Machine-learning estimates, not calculations

Within ML-predicted r2SCAN+rVV10, P63/mmc CaIn2P2(0001) on Pnma SrGd2O4(001) is found to have an ideal work of separation of 1 J/m^2.
Within ML-predicted r2SCAN+rVV10, Ta3Al2C(100) (P4_132) grown on MoP2(010) (Cmc2_1) is found to have an ideal work of separation of 3 J/m^2.
Co2FeAl(110) (Fm-3m) grown on Zr5Al3C(10-10) (P6_3/mcm) was studied in ML-predicted r2SCAN+rVV10, where its ideal work of separation equals 3.8 J/m^2.
Im-3m Mo(110) on Pnma IrSi(011) was studied in ML-predicted r2SCAN+rVV10, where its ideal work of separation equals 4.2 J/m^2.
Within ML-predicted r2SCAN+rVV10, Ni3C(10-14) (R-3c) grown on SmRh(110) (Pm-3m) is found to have an ideal work of separation of 3.4 J/m^2.
I4/mcm Ir3Si(001) on Fm-3m MgS(100) was studied in ML-predicted r2SCAN+rVV10 (remark: this method failed a lab check: work of separation), where its ideal work of separation equals 1.6 J/m^2.
Within ML-predicted r2SCAN+rVV10, Cmcm ScGe(001) on Pmmn CuTe(001) is found to have an ideal work of separation of 0.8 J/m^2.
Within ML-predicted r2SCAN+rVV10, Ta2Si(101) (I4/mcm) grown on Mg(0001) (P6_3/mmc) is found to have an ideal work of separation of 2.4 J/m^2.
Within ML-predicted r2SCAN+rVV10, a Pb(001) coating on rock salt-structured BaO(001) (remark: this method failed a lab check: a work of adhesion's change between two substrates) is found to have an ideal work of separation of 0.5 J/m^2.
Cmcm SrSn(111) on Fd-3m Ge(100) was studied in ML-predicted r2SCAN+rVV10 (remark: this method failed a lab check: work of separation), where its ideal work of separation equals 1.4 J/m^2.
TaP(001) (I4_1md) grown on BAs(110) (F-43m) was studied in ML-predicted r2SCAN+rVV10 (remark: this method failed a lab check: work of separation), where its ideal work of separation equals 3.9 J/m^2.
Sb2S3(101) (Pnma) grown on NaLuS2(10-14) (R-3m) was studied in ML-predicted r2SCAN+rVV10, where its ideal work of separation equals 0.5 J/m^2.
Within ML-predicted r2SCAN+rVV10, P63/mmc Sr(0001) on P42/mnm TaO2(100) is found to have an ideal work of separation of 1.5 J/m^2.
Within ML-predicted r2SCAN+rVV10, Fm-3m ThO2(111) on I-42d AgGaSe2(101) is found to have an ideal work of separation of 0.7 J/m^2.
Within ML-predicted r2SCAN+rVV10, NiSi2(111) (Fm-3m) grown on CaCO3(0001) (R-3c) (remark: this method failed a lab check: work of separation) is found to have an ideal work of separation of 0.6 J/m^2.
RuO2(100) (P4_2/mnm) grown on Nb(110) (Im-3m) was studied in ML-predicted r2SCAN+rVV10, where its ideal work of separation equals 4.9 J/m^2.
Ba5Nb4O15(0001) (P-3m1) grown on AlF3(10-14) (R-3c) was studied in ML-predicted r2SCAN+rVV10, where its ideal work of separation equals 0.6 J/m^2.
Nb5Te4(110) (I4/m) grown on GdGaO3(001) (Pnma) was studied in ML-predicted r2SCAN+rVV10 (remark: this method failed a lab check: work of separation), where its ideal work of separation equals 1 J/m^2.
Within ML-predicted r2SCAN+rVV10, I4/mmm Ba2ZrO4(001) on P-6m2 InSe(0001) is found to have an ideal work of separation of 0.3 J/m^2.
Within ML-predicted r2SCAN+rVV10, Pmmn Cu3Al(001) on R-3m B6P(01-12) (remark: this method failed a lab check: work of separation) is found to have an ideal work of separation of 2.9 J/m^2.
Ta2Si(112) (I4/mcm) grown on MgMoN2(10-10) (P6_3/mmc) was studied in ML-predicted r2SCAN+rVV10 (remark: this method failed a lab check: work of separation), where its ideal work of separation equals 2.8 J/m^2.
K2Te(110) (Fm-3m) grown on LaScO3(100) (Pnma) was studied in ML-predicted r2SCAN+rVV10, where its ideal work of separation equals 0.8 J/m^2.
Within ML-predicted r2SCAN+rVV10, CsPbBr3(110) (Pm-3m) grown on RuSi(110) (P2_13) is found to have an ideal work of separation of 0.7 J/m^2.
Hf3Al3C5(0001) (P6_3/mmc) grown on NiSi2(111) (Fm-3m) was studied in ML-predicted r2SCAN+rVV10, where its ideal work of separation equals 2.7 J/m^2.
Pd(100) (Fm-3m) grown on Ta5B6(111) (Cmmm) was studied in ML-predicted r2SCAN+rVV10, where its ideal work of separation equals 4.4 J/m^2.
Fd-3m LuIr2(100) on P42/nmc HfO2(100) was studied in ML-predicted r2SCAN+rVV10 (remark: this method failed a lab check: work of separation), where its ideal work of separation equals 2.4 J/m^2.
Pmmn Cu3Al(001) on R-3m AgScO2(0001) was studied in ML-predicted r2SCAN+rVV10 (remark: this method failed a lab check: work of separation), where its ideal work of separation equals 2.1 J/m^2.
P63/mmc Nb2GaC(0001) on Fm-3m Al(110) was studied in ML-predicted r2SCAN+rVV10, where its ideal work of separation equals 3.7 J/m^2.
Within ML-predicted r2SCAN+rVV10, TaB(010) (Cmcm) grown on LaBi(100) (Fm-3m) is found to have an ideal work of separation of 2.4 J/m^2.
Within ML-predicted r2SCAN+rVV10, Cmcm Pd3S(111) on Fm-3m ThP(100) is found to have an ideal work of separation of 2.7 J/m^2.
YbPd(110) (Pm-3m) grown on PdCu3(100) (Pm-3m) was studied in ML-predicted r2SCAN+rVV10, where its ideal work of separation equals 2.8 J/m^2.
Within ML-predicted r2SCAN+rVV10, ZrRu(100) (Pm-3m) grown on MgB4(001) (Pnma) (remark: this method failed a lab check: work of separation) is found to have an ideal work of separation of 4.3 J/m^2.